# A fitted model's guesses for possibly hypothetical materials (not first-principles results)

crystal, symmetry, theory, remark, predicted gap slope with log volume [eV]
Nd2MgTiS6, P21/c, ML-r²SCAN, 4f levels left out, 0.5
MgBeSe2, I-42d, ML-r²SCAN, -, 2.1
AgAlHfS4, I-4, ML-r2SCAN+rVV10, -, 1.4
K2GaCo2SbMoO11, P1, ML-r2SCAN+U, -, -0.1